ML-PBEsol predicts that Ru6Pt2Au (P1) has a formation energy of 0.03 eV/atom. ML-r²SCAN predicts that a (11-26) slab of Sr8Zr16Si3Sn21 (P6/mmm) has a surface energy of 1.09 J/m2. ML-r²SCAN predicts that SrPdMgGe2 (R3) has a bulk modulus of 70 GPa. ML-r²SCAN gives a dilute Al solute in Hg (I4/mmm) a heat of solution from its element of 0.28 eV.